Machine-learning estimates for known or invented materials (not first-principles results)

Calculations on a niobium dihydride contact to gallium phosphide (110) with ML-r²SCAN yield an interfacial energy γ of 0.94 J m⁻². With ML-r²SCAN, we obtain for a pentatantalum trisilicide contact to O-terminated diamond(111) an interfacial energy γ of -3.74 J m⁻². With ML-r²SCAN, we obtain for ErAu on Ge(111) an interfacial energy γ of 0.09 J m⁻². With ML-r²SCAN, we obtain for NiBi2 on CdSe(0001) an interfacial energy γ of 0.24 J m⁻². Calculations on YRh2 on CdZnTe2(110) with ML-r²SCAN yield an interfacial energy γ of 0.20 J m⁻². With ML-r²SCAN, we obtain for a Hf5Sn3 contact to silicon(001), with interfacial Sb an interfacial energy γ of 0.47 J m⁻². With ML-r²SCAN, we obtain for a HfW2 contact to InGaP2(110) an interfacial energy γ of 0.22 J m⁻². With ML-r²SCAN, we obtain for a vanadium contact to O-terminated diamond(110) an interfacial energy γ of -4.53 J m⁻². Calculations on a platinum contact to O-terminated diamond(001) with ML-r²SCAN yield an interfacial energy γ of 0.66 J m⁻². Calculations on a Pd2B contact to silicon(001) with ML-r²SCAN yield an interfacial energy γ of 0.11 J m⁻². With ML-r²SCAN, we obtain for a lanthanum monosulfide contact to germanium(110) an interfacial energy γ of 0.72 J m⁻². Calculations on ScSb on AlGaAs2(001) with ML-r²SCAN yield an interfacial energy γ of 0.36 J m⁻². With ML-r²SCAN, we obtain for a Pd3Sn contact to cadmium telluride (110) an interfacial energy γ of 0.70 J m⁻². Calculations on an YPd3 contact to beryllium telluride (110) with ML-r²SCAN yield an interfacial energy γ of 0.15 J m⁻². With ML-r²SCAN, we obtain for a TiNiGa contact to germanium(110) an interfacial energy γ of 0.75 J m⁻². Calculations on a CaGe contact to diamond(110) with ML-r²SCAN yield an interfacial energy γ of 3.94 J m⁻². Calculations on a PtSn contact to aluminum nitride (10-10) with ML-r²SCAN yield an interfacial energy γ of 2.30 J m⁻². With ML-r²SCAN, we obtain for an YIr2 contact to indium arsenide (110) an interfacial energy γ of 0.43 J m⁻². With ML-r²SCAN, we obtain for a copper monotelluride contact to Cd2SeTe(001) an interfacial energy γ of 0.43 J m⁻². With ML-r²SCAN, we obtain for a ScRh3 contact to aluminum nitride (0001) an interfacial energy γ of 1.54 J m⁻². With ML-r²SCAN, we obtain for WNi4 on GaN(0001) an interfacial energy γ of 2.14 J m⁻². Calculations on a Cu3Se2 contact to indium arsenide (001) with ML-r²SCAN yield an interfacial energy γ of 0.31 J m⁻². Calculations on Mo2B on BeTe(001) with ML-r²SCAN yield an interfacial energy γ of 1.89 J m⁻². Calculations on a Sc2Sb contact to silicon(001) with ML-r²SCAN yield an interfacial energy γ of 0.27 J m⁻².